# A fitted model's guesses for real and hypothetical materials (not first-principles results)

Calculations on InP/GaAs0.1875P0.1875Sb0.625 on GaAs(001) with ML-HSE06 + SOC (remark: this method failed a lab check) yield a VBO (InP − GaAs<sub>0.1875</sub>P<sub>0.1875</sub>Sb<sub>0.625</sub>) of -0.98 eV. With ML-HSE06 + SOC, we obtain for Hg0.125Mg0.875S/GaAs0.25P0.75 on InP(001) (remark: this method failed a lab check) a VBO (Hg<sub>0.125</sub>Mg<sub>0.875</sub>S − GaAs<sub>0.25</sub>P<sub>0.75</sub>) of -1.76 eV. Calculations on In0.125Al0.875As0.0625P0.125Sb0.8125/In0.3125Al0.6875As0.25Sb0.75 on InAs(001) with ML-HSE06 + SOC (remark: this method failed a lab check) yield a VBO (In<sub>0.125</sub>Al<sub>0.875</sub>As<sub>0.0625</sub>P<sub>0.125</sub>Sb<sub>0.8125</sub> − In<sub>0.3125</sub>Al<sub>0.6875</sub>As<sub>0.25</sub>Sb<sub>0.75</sub>) of -0.12 eV. Calculations on GaAsSb (Sb fraction 0.6875)/In<sub>0.1875</sub>Al<sub>0.75</sub>Ga<sub>0.0625</sub>As, pseudomorphic on GaSb(001) with ML-HSE06 + SOC (remark: this method failed a lab check) yield a VBO (GaAs<sub>0.3125</sub>Sb<sub>0.6875</sub> − In<sub>0.1875</sub>Al<sub>0.75</sub>Ga<sub>0.0625</sub>As) of 0.65 eV. With ML-HSE06 + SOC, we obtain for In<sub>0.1875</sub>Al<sub>0.5</sub>Ga<sub>0.3125</sub>Sb/InAlAs (In fraction 0.6875), pseudomorphic on InAs(001) (remark: this method failed a lab check) a VBO (In<sub>0.1875</sub>Al<sub>0.5</sub>Ga<sub>0.3125</sub>Sb − In<sub>0.6875</sub>Al<sub>0.3125</sub>As) of 0.57 eV. With ML-HSE06 + SOC, we obtain for HgZnS (Hg fraction 0.1875)/In<sub>0.125</sub>Ga<sub>0.875</sub>As<sub>0.875</sub>Sb<sub>0.125</sub>, pseudomorphic on GaAs(001) (remark: this method failed a lab check) a VBO (Hg<sub>0.1875</sub>Zn<sub>0.8125</sub>S − In<sub>0.125</sub>Ga<sub>0.875</sub>As<sub>0.875</sub>Sb<sub>0.125</sub>) of -1.42 eV. With ML-HSE06 + SOC, we obtain for In0.75Al0.25As0.375Sb0.625/In0.875Al0.125Sb on CdTe(001) (remark: this method failed a lab check) a VBO (In<sub>0.75</sub>Al<sub>0.25</sub>As<sub>0.375</sub>Sb<sub>0.625</sub> − In<sub>0.875</sub>Al<sub>0.125</sub>Sb) of -0.11 eV. With ML-HSE06 + SOC, we obtain for In<sub>0.125</sub>Ga<sub>0.875</sub>As<sub>0.9375</sub>P<sub>0.0625</sub>/In<sub>0.1875</sub>Al<sub>0.25</sub>Ga<sub>0.5625</sub>As, pseudomorphic on GaAs(001) (remark: this method failed a lab check) a VBO (In<sub>0.125</sub>Ga<sub>0.875</sub>As<sub>0.9375</sub>P<sub>0.0625</sub> − In<sub>0.1875</sub>Al<sub>0.25</sub>Ga<sub>0.5625</sub>As) of 0.09 eV.